These calculated values have been blurred a little, so none is exact.

The approximate HSE06 pair binding energy (Fermi level in the middle of the gap, positive if bound) for a B substitutional on Ga paired with a Si substitutional on Ga in zinc-blende GaAs (F-43m) is 0.1 eV.
Method: approximate r²SCAN; property: partition energy E$_{part}$ (in AlN − in GaN); structure: an interstitial copper atom at the interface of AlN grown on (0001)-oriented GaN (2.85×10¹⁴ atoms/cm²); value: about 0.82 eV.
In approximate r²SCAN, the highest saddle-point energy for solute jumps associated with F migration by the vacancy mechanism in BeO (P63mc, wurtzite, on O's site, paired with a vacancy of O, charge +3) (remark: The guest and the vacancy have formal charges of one sign, so they may repel, and be kept together only by the definition) is 1.03 eV.
In approximate HSE06, the charge-state transition level (2+/+) referenced to the VBM associated with S on P's site next to Si on In's site in zinc-blende InP (F-43m) is about 1.57 eV.
With the approximate r²SCAN functional, the VBM of Ge relative to Si for the interface of germanium grown on (001) silicon works out to 0.9 eV.
This section concerns ScNiGa$_2$ deposited on SiGe(110) (remark: this method failed its lab check), whose E$_c$ − E$_F$ at the interface in approximate r2SCAN with HSE06 band edges is about 0.26 eV.
With the approximate r²SCAN functional, the charge-state transition level (+/0) referenced to the VBM for P on Si's site next to interstitial F in α-quartz SiO2 (P3221) (remark: P_Si–F_i(0) is lower with its parts further apart) works out to about 0.46 eV.
This section concerns a Σ = 5 (310) grain boundary in molybdenum with a substitutional S solute occupying the roomy site, whose grain boundary segregation energy per defect in approximate HSE06 (VASP, on a learned potential's structure, coarse mesh) is -2.5 eV.
For the Al$_{0.5}$Ga$_{0.5}$As/GaAs(001) interface, the approximate HSE06 CBM of Al$_{0.5}$Ga$_{0.5}$As relative to GaAs is about 0.10 eV.
We consider Se for Si in plane 4 (site 1, with 1 Ge and 3 Si as neighbours) at a contact of amorphous Ti0.33(Si,Ge)0.67 on Si0.5Ge0.5, sample 4, for which the approximate r2SCAN (VASP, relaxed, k points: 4) electron Schottky barrier shift Δφ$_{Bn}$ is -0.6 eV.
The upper-bound estimate of the three-dimensional migration energy barrier obtained with approximate r²SCAN for B hopping between interstitial positions in ordered zinc-blende InGaAs$_2$ (1+ charge state) is 1.9 eV.
For the pair binding energy (Fermi level in the middle of the gap, positive if bound) of a Sc substitutional on Al paired with a N-site vacancy in wurtzite AlN, approximate HSE06 yields about 0.5 eV.
Within the approximate r²SCAN approximation, the interstitial site energy in the bulk-like region of Si$_{0.5}$Ge$_{0.5}$, referenced to the main interfacial site for O in an interfacial interstitial site of the Si$_{0.5}$Ge$_{0.5}$/Si(110) heterostructure (1.19×10¹⁴ atoms/cm²) (remark: the alloy is an ordered stand-in) takes the value -0.01 eV.
In the approximate r²SCAN description of Al in the Co matrix (T = 700 K), the segregation free energy at grain boundaries (ΔF$_{seg}$) is about 0.08 eV.
The energy to transfer the dopant from the GaN interior to the interface for F as an interstitial at the interface of Al0.25Ga0.75N on GaN(0001) (0.95×10¹⁴ per cm²), according to approximate r²SCAN, is about -0.22 eV.
The approximate r2SCAN with HSE06 band edges functional places the E$_c$ − E$_F$ at the interface for Pd deposited on Ga$_2$AsP(001) (remark: this method failed a lab check: a barrier's change between two contacts on one III–V crystal; this method failed a lab check: a barrier's change between two nitrides or other such compounds on Si or Ge) at 0.71 eV.
For the E(d = 3.66 Å) − E(nearest pair) for q = -1 (lowest found) of C on O's site next to F on O's site in HfO2 (Pca21), approximate r²SCAN yields about 0.1 eV.
[approximate HSE06] The pair binding energy ((Nb$_{Hf}$–N$_{i}$)$^{3+}$ formed from Nb$_{Hf}^{+}$ + N$_{i}^{2+}$, positive if bound) for Nb on Hf's site next to interstitial N in monoclinic HfO2 (P21/c) (remark: Nb_Hf–N_i can rearrange into a lower defect; N_i can rearrange into a lower defect) is -0.4 eV.
